Surrogate-model predictions

* film of Pb(100) on NbAu₂(10-10): surrogate r²SCAN+rVV10 W_sep 2.37 J m-2
* film of YCu₅(11-21) on Sb₂TeSe₂(0001): surrogate r²SCAN+rVV10 (remark: this method failed a lab check: work of separation) W_sep 1.49 J m-2
* Fm-3m Cu(100) on Pm-3m HfIr3(111): surrogate r²SCAN+rVV10 W_sep 3.95 J m-2
* Pmmn TaNi3(001) on Fm-3m Au(111): surrogate r²SCAN+rVV10 W_sep 3.32 J m-2
* film of BaAgP(10-10) on CaS(100): surrogate r²SCAN+rVV10 W_sep 0.54 J m-2
* Ibam Ti6Ge5(011) on Fm-3m KH(110): surrogate r²SCAN+rVV10 (remark: this method failed a lab check: work of separation) W_sep 1.19 J m-2
* film of VN(100) on CuRhO₂(01-12): surrogate r²SCAN+rVV10 (remark: this method failed a lab check: work of separation) W_sep 1.72 J m-2
* TiAl(101) on HfSi(210) (FeB structure): surrogate r²SCAN+rVV10 (remark: this method has passed no lab check, and failed one on pairs that react) W_sep 3.04 J m-2
* film of VFeSb(100) on Cu₂HgGeS₄(001): surrogate r²SCAN+rVV10 W_sep 2.31 J m-2
* film of TaN(10-11) [P-6m2] on Ag₃Sn(021): surrogate r²SCAN+rVV10 W_sep 2.76 J m-2
* film of Hf₅Si₃(0001) on SrRuO₃(010): surrogate r²SCAN+rVV10 W_sep 5.02 J m-2
* film of BaPd(111) on GeAsSe(001): surrogate r²SCAN+rVV10 (remark: this method failed a lab check: work of separation) W_sep 0.91 J m-2